Machine-learning estimates, not calculations

compound, functional, remark, interfacial work of separation [J m⁻²]
ZrH2(101)/CaAg(001), surrogate r2SCAN+rVV10, -, 1.36
LuRh2(100)/LiTaO3(11-20), surrogate r2SCAN+rVV10, this method failed a lab check: work of separation, 1.9
Pnma NiGe(001) on P-3m1 CaMg2N2(10-11), surrogate r2SCAN+rVV10, this method failed a lab check: work of separation, 1.46
V8N(100)/LuNiSb(110), surrogate r2SCAN+rVV10, this method failed a lab check: work of separation, 3.63
NbB(001)/Pt6Si5(001), surrogate r2SCAN+rVV10, -, 3.72
Co2Al9(101)/MgGeAs2(100), surrogate r2SCAN+rVV10, this method failed a lab check: work of separation, 2.08
Pd(100)/PdGe(111), surrogate r2SCAN+rVV10, -, 3.71
TaIr3(100)/BiSe2(100), surrogate r2SCAN+rVV10, this method failed a lab check: work of separation, 3.21
Pb(111)/TiH2(101), surrogate r2SCAN+rVV10, -, 1.12
HfMo2(110)/TeO3(01-12), surrogate r2SCAN+rVV10, this method failed a lab check: work of separation, 7.55
SrF2(110)/PbF2(110), surrogate r2SCAN+rVV10, -, 1.16
Ni3P(110)/ThOSe(001), surrogate r2SCAN+rVV10, this method failed a lab check: work of separation, 1.01